{"formula": "NiNb2S6(211) surface", "sg": "Pbcn", "xc": "ML-r²SCAN+U", "valence band maximum below the vacuum level [eV]": 5.99}
{"formula": "monolayer SnO on ZrSiTe", "xc": "ML-r²SCAN+rVV10 with HSE06 band edges", "remark": "this method failed a lab check", "n-type SBH [eV]": 2.22}
{"formula": "WRu5B2", "sg": "I4/mmm", "xc": "ML-r²SCAN", "predicted band-gap energy [eV]": 0.00}
{"formula": "Fe9B4", "sg": "I4/m", "case": "(231) surface", "xc": "ML-r²SCAN", "E_vac − E_F [eV]": 4.49}
{"formula": "Ba5Pu4ZnNiO17", "sg": "Amm2", "xc": "ML-r²SCAN", "m_e* [m_0]": 13.5}
{"formula": "monolayer BiOBr on Ti2CCl2", "xc": "ML-r²SCAN+rVV10 with HSE06 band edges", "remark": "this method failed a lab check", "n-type SBH [eV]": -0.09}
{"formula": "Ni(001) in contact with TiC(110) (rock salt structure)", "xc": "ML-r²SCAN+rVV10", "remark": "this method failed a lab check", "ideal work of separation [J m-2]": 4.91}
{"formula": "Sr2SiO4", "sg": "R-3", "xc": "ML-r²SCAN, quasi-harmonic to first order", "mean linear thermal expansion coefficient at room temperature from r2SCAN [ppm/K]": 5.4}
{"formula": "Hg(NH3)2Cl2", "sg": "C2/m", "xc": "ML-HSE06", "high-frequency relative permittivity": 2.97}
{"formula": "Cs2Ba2Zr3NpO12", "sg": "P1", "xc": "ML-r²SCAN", "r2SCAN electronic dielectric constant": 4.55}
{"formula": "YZrFe6Si4", "sg": "Pmmm", "xc": "ML-r²SCAN", "E_f [eV per atom]": -0.44}
{"formula": "Ta2MoRe", "sg": "Fm-3m", "xc": "ML-r²SCAN", "intraband plasma frequency [eV]": 7.01}
{"formula": "MnNi8Cd3N3", "sg": "P4/mmm", "case": "neutral N vacancy, N-rich", "xc": "ML-r²SCAN", "formation energy [eV]": 0.60}
{"formula": "SrSn3H8", "sg": "Pm-3m", "xc": "ML-r²SCAN+rVV10", "m_h* [m_0]": 0.38}
{"formula": "Hf3NbNi2B4Os2", "sg": "Cmc21", "xc": "ML-r²SCAN", "bulk modulus [GPa]": 259}
{"formula": "wurtzstannite copper zinc tin sulphide", "case": "vanadium-for-Sn substitution, in the growth that favours it most", "xc": "ML-r²SCAN with HSE06 band edges", "remark": "further charges may be stable", "formation energy with the Fermi level at midgap [eV]": 1.00}
{"formula": "KAl2SbO6", "sg": "C2/m", "xc": "ML-r²SCAN", "predicted band-gap energy [eV]": 4.27}
{"formula": "C4H7NO4 (aminosuccinic acid)", "sg": "P21", "case": "(001)-oriented surface, from the bulk band edges", "xc": "ML-r²SCAN", "valence band maximum below the vacuum level [eV]": 6.53}
{"formula": "RaSiF6", "sg": "F-43m", "xc": "ML-r²SCAN", "predicted band-gap energy [eV]": 7.71}
{"formula": "Ti2GeO5", "sg": "P-3", "case": "neutral Ge vacancy, Ge-rich", "xc": "ML-r²SCAN", "formation energy [eV]": 1.29}
{"formula": "RaCeInO4", "sg": "Pca21", "xc": "ML-HSE06", "predicted band-gap energy [eV]": 2.00}
{"formula": "MgZnO2", "sg": "Pmn21", "case": "(010) surface, from the bulk band edges", "xc": "ML-r²SCAN+rVV10", "valence band maximum below the vacuum level [eV]": 6.58}
{"formula": "Cr3Mn2(114) surface", "sg": "I4/mmm", "xc": "ML-r²SCAN+rVV10", "surface energy σ [J m-2]": 2.40}
{"formula": "fcc Pt(111) on a cubic KBr(111) substrate", "xc": "ML-r²SCAN+rVV10", "remark": "this method failed a lab check", "ideal work of separation [J m-2]": 0.49}
{"formula": "K3RaAc4OF15", "sg": "R3m", "xc": "ML-r²SCAN", "predicted band-gap energy [eV]": 4.91}
{"formula": "ZrRhSc2Au2", "sg": "C2/m", "xc": "ML-r²SCAN", "shear modulus [GPa]": 38.8}
{"formula": "Rh(001) in contact with OsB2(210) (ruthenium diboride structure)", "xc": "ML-r²SCAN+rVV10", "remark": "this method failed a lab check", "ideal work of separation [J m-2]": 4.38}
{"formula": "amorphous Zn80Zr16In4 oxide", "xc": "ML-r²SCAN+rVV10", "remark": "a learned potential made the glass", "ρ [g/cm^3]": 5.60}
{"formula": "As2S3", "sg": "Pnma", "case": "S migration by the vacancy mechanism, charge: -2, path: the easiest", "xc": "ML-r²SCAN+rVV10 on a learned potential's paths", "activation energy for migration [eV]": 0.62}
{"formula": "amorphous HfO2–La2O3–SiO2 (61.1 mol% HfO2, 19.8 mol% La2O3, 19.2 mol% SiO2)", "xc": "ML-r²SCAN with HSE06's shift", "remark": "a learned potential made the glass; this method failed a lab check", "predicted Tauc optical gap [eV]": 5.68}
{"formula": "monolayer phosphorene on RuO2(110)", "xc": "ML-r²SCAN+rVV10", "unrelaxed W_sep [J m-2]": 2.14}
{"formula": "β-Al0.25In0.5Ga1.25O3/β-AlGaO3 on β-AlGaO3(001)", "xc": "an ML model of a dielectric-dependent hybrid + SOC", "remark": "this method failed a lab check", "conduction band offset (second layer relative to the first layer) [eV]": 1.29}